Properties predicted by machine learning for known or invented materials:

Q: What does ML-r2SCAN meta-GGA give for amorphous Bi16Co30Fe54 (remark: a learned potential made the glass)?
A: The formation energy is 0.18 eV/atom.

Task: estimate the ML-r²SCAN+rVV10 result for amorphous Zr25.6Nb4.7Ba3.4O66.3 (remark: a learned potential made the glass).
Answer: formation energy -3.53 eV/atom

Task: estimate the ML-r²SCAN+rVV10 result for amorphous Al0.57Hf0.27Te0.09Nb0.07O1.75 (remark: a learned potential made the glass).
Answer: formation energy -3.15 eV/atom

Q: What does ML-r²SCAN+rVV10 give for amorphous Ti0.65Hf0.3Ta0.05O2.025 (remark: a learned potential made the glass)?
A: The formation energy is -3.41 eV/atom.

Task: estimate the ML-r²SCAN+rVV10 result for amorphous Ta28Ti27Si24Nb21 oxide (remark: a learned potential made the glass).
Answer: formation energy -3.02 eV/atom

Q: What does ML-r²SCAN+rVV10 give for amorphous Al63Ni37 oxide (remark: a learned potential made the glass)?
A: The formation energy is -2.75 eV/atom.

Q: What does ML-r²SCAN+rVV10 give for amorphous Y0.73Ta0.19Ba0.08O1.65 (remark: a learned potential made the glass)?
A: The formation energy is -3.66 eV/atom.

Q: What does ML-r²SCAN+rVV10 give for amorphous Hf41Sn30Ga20S9 oxide (remark: a learned potential made the glass)?
A: The formation energy is -2.63 eV/atom.

Q: What does ML-r2SCAN meta-GGA give for amorphous Ge60B16Zr19Nb5 (remark: a learned potential made the glass)?
A: The formation energy is -0.05 eV/atom.

Task: estimate the ML-r²SCAN+rVV10 result for amorphous In15Sb15Te70 (remark: a learned potential made the glass).
Answer: formation energy -0.09 eV/atom

Q: What does ML-r2SCAN meta-GGA give for amorphous B13Co30Nb46W11 (remark: a learned potential made the glass)?
A: The formation energy is 0.02 eV/atom.

Task: estimate the ML-r²SCAN+rVV10 result for amorphous Zn0.45In0.41Pb0.14O1.205 (remark: a learned potential made the glass).
Answer: formation energy -1.66 eV/atom